Surrogate-model predictions

## Pnnm Ti2Se(010) on F-43m BAs(111)B
ML-r2SCAN+rVV10 results
remark: this method failed a lab check: work of separation
work of separation: 2.5 J/m^2

## cubic SrZrO₃(110)/BaMg₂Sb₂(0001) interface
ML-r2SCAN+rVV10 results
work of separation: 1 J/m^2